Output of a DFT surrogate for known or invented materials (not simulated directly)

We ran ML-DFT (r2SCAN) on a niobium dihydride/indium phosphide (100) Schottky contact and found that its interface energy is 0.74 J/m².
When a HfRh/silicon(100) Schottky contact, with Er segregation is calculated with ML-DFT (r2SCAN), the interface energy is -0.07 J/m².
When La3In on Si(111), with segregated Hf is calculated with ML-DFT (r2SCAN), the interface energy is -0.68 J/m².
When a europium/InGaP2(001) Schottky contact is calculated with ML-DFT (r2SCAN), the interface energy is -3.00 J/m².
We ran ML-DFT (r2SCAN) on ZrZn on SiGe(110) and found that its interface energy is -0.06 J/m².
We ran ML-DFT (r2SCAN) on an erbium monosilicide/AlGaN2(10-10) Schottky contact and found that its interface energy is 0.86 J/m².
When ZrRu on AlSb(001) is calculated with ML-DFT (r2SCAN), the interface energy is 0.69 J/m².
We ran ML-DFT (r2SCAN) on a tungsten digermanide/aluminum nitride (0001) Schottky contact and found that its interface energy is 2.36 J/m².
We ran ML-DFT (r2SCAN) on Zr2Ni on Ge(110) and found that its interface energy is -0.59 J/m².
When a Ta2Co/cadmium telluride (001) Schottky contact is calculated with ML-DFT (r2SCAN), the interface energy is 0.96 J/m².
We ran ML-DFT (r2SCAN) on a sodium/AlGaN2(0001) Schottky contact and found that its interface energy is 1.22 J/m².
We ran ML-DFT (r2SCAN) on NiB on InGaAs2(001) and found that its interface energy is 0.99 J/m².